A fitted model's guesses for real and hypothetical materials

Crystal & Space group & System & Functional & Remark & Result \\
\hline
a-Ga-S-Se (31 at.% S and 21 at.% Se, balance Ga) & - & - & ML-r2SCAN+D3 & a learned potential made the glass & estimated gap without tail states 2.2 eV \\
amorphous Y0.6Er0.4O1.5/silicon gate stack & - & - & ML-r2SCAN with hybrid band edges & a learned potential made the glass; this method failed a lab check; 4f levels left out & electron barrier 1.6 eV \\
RuLu2O5 & C2/c, no. 15 & - & ML-evGW0 & - & estimated band gap 1.9 eV \\
HfAlSc4N4 & P63/mmc, no. 194 & neutral N-site vacancy (VN), N-rich chemical potentials & ML-r2SCAN+rVV10 & - & formation energy 4.7 eV \\